Machine-learning estimates, not calculations

{"compound": "R-3m Y2C(0001) on Fm-3m Co(100)", "method": "ML-r²SCAN+rVV10", "work of separation [J m⁻²]": 3.25}
{"compound": "ZnAl2Se4(100) covered by V3Sn(100)", "method": "ML-r²SCAN+rVV10", "remark": "this method failed a lab check: work of separation", "work of separation [J m⁻²]": 1.64}
{"compound": "In(110) covered by NbP(101)", "method": "ML-r²SCAN+rVV10", "work of separation [J m⁻²]": 2.02}
{"compound": "Pm-3m TiRe(110) on Pnma CuSbS2(001)", "method": "ML-r²SCAN+rVV10", "remark": "this method failed a lab check: work of separation", "work of separation [J m⁻²]": 3.1}
{"compound": "HfSi2(021) covered by Hf5Si3(10-10)", "method": "ML-r²SCAN+rVV10", "work of separation [J m⁻²]": 3.43}
{"compound": "RbTbSe2(0001) covered by VH2(110)", "method": "ML-r²SCAN+rVV10", "remark": "this method failed a lab check: work of separation", "work of separation [J m⁻²]": 0.32}
{"compound": "Cu2CdSnTe4(001) covered by PdSb2(110)", "method": "ML-r²SCAN+rVV10", "remark": "this method failed a lab check: work of separation", "work of separation [J m⁻²]": 0.81}
{"compound": "hexagonal GaN(10-10) covered by Ti2GaC(10-10)", "method": "ML-r²SCAN+rVV10", "remark": "this method failed a lab check: work of separation", "work of separation [J m⁻²]": 1.62}
{"compound": "Te2SO7(010) covered by NaI(100)", "method": "ML-r²SCAN+rVV10", "work of separation [J m⁻²]": 0.17}
{"compound": "Rb2Se(110) covered by TaGe2(10-10)", "method": "ML-r²SCAN+rVV10", "remark": "this method failed a lab check: work of separation", "work of separation [J m⁻²]": 1.02}
{"compound": "Tl(0001) on VN(110) (rock salt structure)", "method": "ML-r²SCAN+rVV10", "remark": "this method has passed no lab check, and failed one on pairs that react", "work of separation [J m⁻²]": 1.45}
{"compound": "Pb(111)/fluorite-type CoSi2(111) interface", "method": "ML-r²SCAN+rVV10", "remark": "this method has passed no lab check, and failed one on pairs that react", "work of separation [J m⁻²]": 1.71}
{"compound": "IrO2(101) covered by TiAl(110)", "method": "ML-r²SCAN+rVV10", "work of separation [J m⁻²]": 5.19}
{"compound": "Pm-3m AuZn(111) on I4/mmm ZrH2(101)", "method": "ML-r²SCAN+rVV10", "work of separation [J m⁻²]": 2.05}
{"compound": "MgI2(0001) covered by Cr(111)", "method": "ML-r²SCAN+rVV10", "remark": "this method failed a lab check: work of separation", "work of separation [J m⁻²]": 0.44}
{"compound": "Y3TaO7(100) covered by Sc2Se3(001)", "method": "ML-r²SCAN+rVV10", "work of separation [J m⁻²]": 1.05}
{"compound": "Fd-3m YPt2(111) on P42/mnm RuO2(101)", "method": "ML-r²SCAN+rVV10", "work of separation [J m⁻²]": 3.92}
{"compound": "MgAl2C2(10-11) covered by monoclinic HfO2(10-1)", "method": "ML-r²SCAN+rVV10", "work of separation [J m⁻²]": 1.77}
{"compound": "CsCuO(100) covered by YSb(100)", "method": "ML-r²SCAN+rVV10", "remark": "this method failed a lab check: work of separation", "work of separation [J m⁻²]": 0.93}
{"compound": "P63/mmc Ti2GaC(0001) on Fm-3m Cu(110)", "method": "ML-r²SCAN+rVV10", "work of separation [J m⁻²]": 4.11}
{"compound": "RbI(100) covered by Bi2Ir2O7(100)", "method": "ML-r²SCAN+rVV10", "remark": "this method failed a lab check: work of separation", "work of separation [J m⁻²]": 0.44}
{"compound": "Fd-3m LaRu2(100) on Im-3m Fe(110)", "method": "ML-r²SCAN+rVV10", "work of separation [J m⁻²]": 3.58}
{"compound": "BaHBr(001) covered by AuSn(10-11)", "method": "ML-r²SCAN+rVV10", "remark": "this method failed a lab check: work of separation", "work of separation [J m⁻²]": 0.38}
{"compound": "TbN(100) covered by Ir3Si(001)", "method": "ML-r²SCAN+rVV10", "remark": "this method failed a lab check: work of separation", "work of separation [J m⁻²]": 2.83}
{"compound": "W(110)/W-terminated CuAl2-type W2B(001) interface", "method": "ML-r²SCAN+rVV10", "remark": "this method has passed no lab check, and failed one on pairs that react", "work of separation [J m⁻²]": 6.61}
{"compound": "cubic GaN(110) covered by TiRu(111)", "method": "ML-r²SCAN+rVV10", "remark": "this method failed a lab check: work of separation", "work of separation [J m⁻²]": 3.03}
{"compound": "Sm2O2S(01-11) covered by Rh2P(111)", "method": "ML-r²SCAN+rVV10", "remark": "this method failed a lab check: work of separation", "work of separation [J m⁻²]": 1.09}
{"compound": "KI(100) covered by GaF3(01-12)", "method": "ML-r²SCAN+rVV10", "work of separation [J m⁻²]": 0.42}
{"compound": "MoSe2(0001) covered by La2TiO5(100)", "method": "ML-r²SCAN+rVV10", "work of separation [J m⁻²]": 0.45}
{"compound": "PbBrF(001) covered by PtGeSe(100)", "method": "ML-r²SCAN+rVV10", "work of separation [J m⁻²]": 0.41}
{"compound": "NbSb2(001) covered by HfB12(111)", "method": "ML-r²SCAN+rVV10", "work of separation [J m⁻²]": 4.1}
{"compound": "P-3m1 Ba3MgNb2O9(0001) on Fd-3m Mg2GeO4(111)", "method": "ML-r²SCAN+rVV10", "work of separation [J m⁻²]": 2.89}